Surrogate-model predictions

When a RuB2(001) (Pmmn)/BaZnO2(10-10) (P3121) junction is calculated with ML-predicted r2SCAN+rVV10 (remark: this method failed a lab check: work of separation), the separation work is 2.07 J m⁻².
We ran ML-predicted r2SCAN+rVV10 on an AgCoO2(0001) (P63/mmc)/AlGa3N4(010) (Cm) [wurtzite (11-20)] junction and found that its separation work is 1.98 J m⁻².
We ran ML-predicted r2SCAN+rVV10 on I4/mmm TiAl3(112) on Cmc21 Si2N2O(110) (remark: this method failed a lab check: work of separation) and found that its separation work is 2.17 J m⁻².
We ran ML-predicted r2SCAN+rVV10 on Cmc21 Sr2Nb2O7(010) on Pm-3m KZnF3(100) and found that its separation work is 0.95 J m⁻².
We ran ML-predicted r2SCAN+rVV10 on a TiRe(110) (Pm-3m)/TiN(100) (Fm-3m) junction and found that its separation work is 3.05 J m⁻².
When an Au(111) (Fm-3m)/ThS2(100) (Pnma) junction is calculated with ML-predicted r2SCAN+rVV10 (remark: this method failed a lab check: work of separation), the separation work is 0.69 J m⁻².
We ran ML-predicted r2SCAN+rVV10 on a ZrTe5(010) (Cmcm)/Nd2O3(0001) (P-3m1) junction (remark: this method failed a lab check: work of separation) and found that its separation work is 0.33 J m⁻².
We ran ML-predicted r2SCAN+rVV10 on Fe(110) on NaCl(001) (rock salt structure) (remark: this method failed a lab check: a work of adhesion's change between two substrates) and found that its ideal work of separation (W_sep) is 0.48 J m⁻².